Machine-learning estimates, not calculations

| Crystal | Symmetry | System | Functional | Migration barrier [eV] |
|---|---|---|---|---|
| GaN | P63mc | Ni migration by the vacancy mechanism, wurtzite, on Ga's site, paired with a vacancy of Ga, charge -4 | ML-predicted DFT-r2SCAN | 2 |
| GeO2 | P42/mnm | Te migration by the interstitial mechanism, rutile, charge +6 | ML-predicted DFT-r2SCAN | 2.38 |
| SiC | No. 186 | Co(i) migration, 4H, q=+1 | ML-DFT-HSE06 | 2.26 |
| ZrO2 | P42/nmc | W migration by the interstitial mechanism, tetragonal, charge +3 | ML-DFT-r2SCAN | 2.36 |
| BeO (beryllium oxide) | No. 186 | Hf(i) migration, wurtzite, q=+2 | ML-predicted DFT-r2SCAN | 1.93 |
| MgO (magnesium oxide) | No. 225 | migration of the Y(Mg)–V(Mg) pair, rock-salt, q=-1 | ML-DFT-HSE06 | 2.77 |
| HfO2 (hafnium oxide) | No. 29 | N(i) migration, polar orthorhombic, q=-3 | estimated DFT-r2SCAN | 1.25 |
| CaF2 (calcium fluoride) | No. 225 | Ni(i) migration, fluorite-type, q=+1 | ML-predicted DFT-HSE06 | 1.73 |